Surrogate-model predictions

Fm-3m ErAs(100) on P4/mmm K2PtCl4(111) | ML-r2SCAN+rVV10 (remark: this method failed a lab check: work of separation) | W<sub>sep</sub>: 0.6 J/m²
F-43m BeS(110) on R-3c AlF3(01-12) | ML-r2SCAN+rVV10 | W<sub>sep</sub>: 0.9 J/m²
Sn(100)/Sr-terminated orthorhombic perovskite-type SrHfO<sub>3</sub>(010) interface | ML-r2SCAN+rVV10 (remark: this method failed a lab check: a work of adhesion's change between two substrates) | W<sub>sep</sub>: 0.7 J/m²
C2/m Ni3Sn4(001) on P63/mmc Be(10-11) | ML-r2SCAN+rVV10 | W<sub>sep</sub>: 2.3 J/m²
P3<sub>1</sub>21 IrGe<sub>4</sub>(10-11)/Pnnm CuSe<sub>2</sub>(101) junction | ML-r2SCAN+rVV10 | W<sub>sep</sub>: 1 J/m²
Im-3m Fe(110)/Pm-3m Sc<sub>3</sub>InN(110) junction | ML-r2SCAN+rVV10 | W<sub>sep</sub>: 2.5 J/m²
P4/mmm MnGa(001)/Im-3m Na(100) junction | ML-r2SCAN+rVV10 | W<sub>sep</sub>: 1.3 J/m²
R-3m NaLuS<sub>2</sub>(10-14)/Pm-3m SrTiO<sub>3</sub>(100) junction | ML-r2SCAN+rVV10 | W<sub>sep</sub>: 1.6 J/m²
Pm-3m Fe<sub>4</sub>N(100)/P4/nmm PbClF(001) junction | ML-r2SCAN+rVV10 (remark: this method failed a lab check: work of separation) | W<sub>sep</sub>: 1 J/m²
C2/m Pt<sub>3</sub>Si(11-1)/R-3 CaSnO<sub>3</sub>(0001) junction | ML-r2SCAN+rVV10 (remark: this method failed a lab check: work of separation) | W<sub>sep</sub>: 1.1 J/m²
P-3m1 Sb2Te(0001) on Im-3m Mo(111) | ML-r2SCAN+rVV10 | W<sub>sep</sub>: 2.9 J/m²
Im-3m Cr(100)/P2<sub>1</sub>/c As<sub>2</sub>Se<sub>3</sub>(010) junction | ML-r2SCAN+rVV10 (remark: this method failed a lab check: work of separation) | W<sub>sep</sub>: 2.6 J/m²
I4/mmm Hf<sub>3</sub>Te<sub>2</sub>(001)/Pm-3m SrHg(100) junction | ML-r2SCAN+rVV10 | W<sub>sep</sub>: 1.1 J/m²
P4<sub>2</sub>/mnm IrO<sub>2</sub>(110)/Cmcm NbB(001) junction | ML-r2SCAN+rVV10 | W<sub>sep</sub>: 4.2 J/m²
P-3m1 TiSe<sub>2</sub>(0001)/R-3m TlBiS<sub>2</sub>(0001) junction | ML-r2SCAN+rVV10 (remark: this method failed a lab check: work of separation) | W<sub>sep</sub>: 0.3 J/m²
Cmcm TaB(010) on Fm-3m Cu(110) | ML-r2SCAN+rVV10 | W<sub>sep</sub>: 4.2 J/m²
NiAl(110)/bismite-type Bi<sub>2</sub>O<sub>3</sub>(010) interface | ML-r2SCAN+rVV10 (remark: this method failed a lab check: a work of adhesion's change between two substrates) | W<sub>sep</sub>: 0.9 J/m²
I4/mcm Ta<sub>5</sub>Si<sub>3</sub>(101)/Pm-3m PrMg(111) junction | ML-r2SCAN+rVV10 | W<sub>sep</sub>: 2.9 J/m²
Pnma IrSi(011)/Pnma Ni<sub>2</sub>Si(100) junction | ML-r2SCAN+rVV10 | W<sub>sep</sub>: 3.4 J/m²
R-3m PdCoO2(0001) on Fm-3m Pb(100) | ML-r2SCAN+rVV10 | W<sub>sep</sub>: 3.2 J/m²
Cmcm TlI(010)/P4<sub>2</sub>/mnm MgSb<sub>2</sub>O<sub>6</sub>(101) junction | ML-r2SCAN+rVV10 | W<sub>sep</sub>: 0.5 J/m²
Ir(111)/TiSi<sub>2</sub>(111) (C49 type) interface | ML-r2SCAN+rVV10 (remark: this method has passed no lab check, and failed one on pairs that react) | W<sub>sep</sub>: 4.2 J/m²
I4/mcm Mo2B(101) on Pnma PtSi(011) | ML-r2SCAN+rVV10 | W<sub>sep</sub>: 4 J/m²
P6<sub>3</sub>/mmc Hf(0001)/I4/mmm TaNi<sub>2</sub>(112) junction | ML-r2SCAN+rVV10 | W<sub>sep</sub>: 4.8 J/m²